Surrogate-model predictions

## bixbyite indium sesquioxide, Co_i–C_i
ML-estimated hybrid DFT (HSE06) results
binding energy (positive if they attract) (between neutral defects): 0.86 eV